Values estimated by a neural network for known or invented materials (not first-principles results)

We ran ML-r2SCAN meta-GGA on VNi4Zn3 (space group P4/mmm) and found that its predicted E_gap is 0.00 eV. We ran ML-r²SCAN+rVV10 on W2HfO8 (space group P-3m1) (remark: without LO-TO splitting) and found that its highest-frequency Γ mode without LO–TO splitting is 1043 cm-1. We ran ML-r2SCAN meta-GGA on Ca2VF8 (space group Cm) and found that its me* is 15.8 m_0. When the Ni4V3As4 (100) surface (space group Pm) is calculated with ML-r2SCAN meta-GGA, the H adsorption energy (r2SCAN) is -0.39 eV. When the Pd16Bi4SeO (001) surface (space group P1) is calculated with ML-r²SCAN+rVV10, the surface energy is 0.98 J/m^2. When Ni3Sb on AlSb(110) is calculated with ML-r2SCAN meta-GGA, the γ_int is 0.46 J/m^2. When amorphous Si39Al28Sr18Ti15 oxide is calculated with ML-HSE06 hybrid DFT (remark: a learned potential made the glass), the predicted energy gap including band tails is 4.76 eV. When BiSrTe2CF5 (space group P4/nmm) is calculated with ML-HSE06+D3, the predicted E_gap is 0.70 eV. When InKF4 (space group C2/c) (T = 300 K) is calculated with ML-r²SCAN+U, the isotopically pure lattice thermal conductivity is 1.50 W/m·K. When the SiSb3As2Se7S4 (01-1) surface (space group P1) (from the bulk band edges) is calculated with ML-r²SCAN+rVV10, the VBM depth below vacuum is 5.63 eV. When V4O3F5 (space group Cm) is calculated with ML-r²SCAN+U, the predicted E_gap is 0.18 eV. We ran ML-HSE06 hybrid DFT on PaCsSb2 (space group R-3m) and found that its predicted E_gap is 1.33 eV. When a neutral Va_{Cu} center in Cu2SrAs2 (space group P4/nmm) (in the copper-rich limit) is calculated with ML-r2SCAN meta-GGA, the E_f is 0.33 eV. We ran ML-r²SCAN+rVV10 on YLa2In3S6 (space group P-1) and found that its enthalpy of formation is -1.67 eV atom⁻¹. When a Br_{O} center in NbLiO3 (space group R3c) is calculated with ML-r²SCAN with HSE06 band edges (remark: further charges may be stable), the E(+/0) - E_VBM is 4.31 eV. We ran ML-r²SCAN with hybrid band edges on a-Si0.9B0.1O1.67N0.19/4H-SiC (remark: a learned potential made the glass; this method failed a lab check) and found that its conduction band offset (barrier for electrons) is 3.06 eV.